Surrogate-model predictions

Q: What does ML-predicted r2SCAN+rVV10 give for LaCd(111)/PtCoO2(0001)?
A: The work of separation is 4.68 J/m².

Q: What does ML-predicted r2SCAN+rVV10 give for I-4 Cu2ZnSnS4(100) on Fm-3m Cs2TeBr6(100)?
A: The work of separation is 0.18 J/m².

Q: What does ML-predicted r2SCAN+rVV10 give for CdGeAs2(101)/cubic CdS(110)?
A: The work of separation is 0.66 J/m².

Task: estimate the ML-predicted r2SCAN+rVV10 result for TaNi2(001)/Cd(10-10).
Answer: work of separation 3.13 J/m²